Surrogate-model predictions.

Crystal & Symmetry & Theory & Remark & Result \\
\hline
Ra2Cd2As2OsO11 & Ima2, orthorhombic & ML-r2SCAN meta-GGA & - & formation energy per atom -1.75 eV/atom \\
MnNi4Mg3 & Pbam & ML-r2SCAN meta-GGA & - & bare plasma frequency ωpl 4.46 eV \\
amorphous Al0.41Si0.3La0.17Hf0.12O1.2N0.34 & - & ML-r²SCAN+rVV10 & a learned potential made the glass & ΔE_form -2.85 eV/atom \\
GeSe2(010) slab & C2/m, monoclinic & ML-r²SCAN+rVV10 & - & ionization potential (IP) 5.82 eV \\
Mg0.6Hf0.4O1.4 in contact with 4H-SiC & - & ML-r²SCAN with hybrid band edges, after melting in r²SCAN & this method failed a lab check & CBO (Mg0.6Hf0.4O1.4 relative to 4H-SiC) 0.53 eV \\
Fm-3m BaF2(111) on C2/m MnPS3(001) & - & ML-r²SCAN+rVV10 with HSE06 band edges & - & VBO (BaF2 relative to MnPS3) -2.32 eV \\
amorphous SiO2–B2O3–PbO (70.7 mol% SiO2, 22 mol% B2O3, 7.3 mol% PbO) & - & ML-r²SCAN+rVV10 & a learned potential made the glass & E 42.9 GPa \\
amorphous Nb2O5–Bi2O3 (67 mol% Nb2O5, 33 mol% Bi2O3) & - & ML-r²SCAN+rVV10 & a learned potential made the glass & E 61 GPa \\
C14H16N2O8Zn & P-1, triclinic & ML-r²SCAN+rVV10 & - & hole effective mass 9.9 m₀ \\
amorphous WO3-In2O3 (molar ratio 70.1:29.9) & - & ML-r²SCAN+rVV10 & a learned potential made the glass & ΔE_form -2.11 eV/atom \\
BaZrAg2S7 & I222 & ML-r2SCAN meta-GGA & - & static dielectric constant ε0 13.3 \\
Sm2SnGa(001) slab & I41/amd, tetragonal & ML-r²SCAN+rVV10 & - & workfunction 3.64 eV \\
Pm-3m RuAl (110) deposited on C2/m Ga2O3 (100) & - & ML-r²SCAN+rVV10 with HSE06 band edges & this method failed a lab check & Schottky barrier height for electrons 0.24 eV \\
Na2Ta2OSF8 & P4/n, tetragonal & ML-r²SCANh & - & static dielectric constant ε0 6.30 \\
Nb3Al3Ag6O13F4 & P21/c, monoclinic & ML-r2SCAN meta-GGA & - & CBM effective mass 0.86 m₀ \\
amorphous SiO2/HfO2 stack with an oxide layer whose cations are 75% lanthanum and 25% protactinium & - & ML-r2SCAN meta-GGA & a learned potential made the glass; this method failed a lab check; the HfO2 is largely crystalline & gate threshold voltage shift -0.466 V \\